compound	space group	functional	result
Cs6HBr5	C2/m, monoclinic	ML-r²SCAN	electronic dielectric permittivity εel (r2SCAN meta-GGA) 2.5
Na6TeO6	R-3, rhombohedral	ML-r²SCAN	high-frequency dielectric constant ε∞ 2.8
AsSe2	P2_1, monoclinic	ML-r²SCAN	electronic dielectric permittivity εel (r2SCAN meta-GGA) 9
CrTiMoO6	P4_2nm, tetragonal	ML-r²SCAN0	high-frequency dielectric constant ε∞ 6.5
BiMnS2I	C2/m	ML-r²SCAN+rVV10 and PBEsol+U	high-frequency dielectric constant ε∞ 9
SiH18PbC10O7	P2, monoclinic	ML-r²SCAN	electronic dielectric permittivity εel (r2SCAN meta-GGA) 2.7
RbAlTaO3F3	Ima2	ML-r²SCANh	high-frequency dielectric constant ε∞ 2.6
Rb6Np3Sn2P2S15	Cmce, orthorhombic	ML-r²SCAN	electronic dielectric permittivity εel (r2SCAN meta-GGA) 5.1
Na4CP2O7·2H2O	P-4	ML-r²SCAN	electronic dielectric permittivity εel (r2SCAN meta-GGA) 2.3
Cu2Si(RuO4)2	P-1, triclinic	ML-r²SCAN+U and HSE06	high-frequency dielectric constant ε∞ 6.2
CsKH2Se2O8	Pmc2_1, orthorhombic	ML-r²SCAN	high-frequency dielectric constant ε∞ 2.4
Ca5MgS6	C2/m, monoclinic	ML-r²SCAN	high-frequency dielectric constant ε∞ 4.7